Estimated by a model fitted to DFT

With ML-predicted HSE06, we obtain for the Na_Al-Na_Al pair in α-Al2O3 [R-3c] a binding energy (positive if they attract) (Na_Al(-2) + Na_Al(-1) → Na_Al–Na_Al(-3)) of -0.1 eV.
Calculations on a Sn atom occupying a Hf site paired with an extra, interstitial H atom in monoclinic HfO2 with ML-HSE06 yield a neutral complex dissociation energy of 1.13 eV.